Properties predicted by machine learning for real and hypothetical materials (not calculations).

crystal	functional	remark	W_sep [J m⁻²]
Fm-3m TiN(100) on P42/mnm MoO2(100)	ML-r2SCAN+rVV10	this method failed a lab check	1.59
CaPtF6(01-12) grown on InSb(110)	ML-r2SCAN+rVV10	this method failed a lab check	0.48
YPt3(100) grown on SnO2(100), coincidence cell 2	ML-r2SCAN+rVV10	this method failed a lab check	2.27
ScCl3(0001) grown on TiSi(210)	ML-r2SCAN+rVV10	this method failed a lab check	0.31
P-3m1 Ta2C(0001) on P21/m Pt6Si5(001)	ML-r2SCAN+rVV10	this method failed a lab check	4.84
AlGaAs2(100) [zincblende (110)] grown on hexagonal ZnS(0001)A [4H polytype], coincidence cell 2	ML-r2SCAN+rVV10	this method failed a lab check	1.15
F-43m ScNiBi(110) on P42/mnm MoO2(100)	ML-r2SCAN+rVV10	this method failed a lab check	1.80
C2/m CuAl(001) on Pnnm OsAs2(101)	ML-r2SCAN+rVV10	this method failed a lab check	2.64
AlTi4N3(0001) grown on Gd3VO7(100) (Cmcm), coincidence cell 2	ML-r2SCAN+rVV10	this method failed a lab check	2.81
Hf5Si3(0001) grown on Au(111), coincidence cell 2	ML-r2SCAN+rVV10	this method failed a lab check	3.67
Nb4O5(100) grown on BaZrN2(001)	ML-r2SCAN+rVV10	this method failed a lab check	1.91
LuMg(100) grown on HgCdTe2(001) [zincblende (100)]	ML-r2SCAN+rVV10	this method failed a lab check	2.41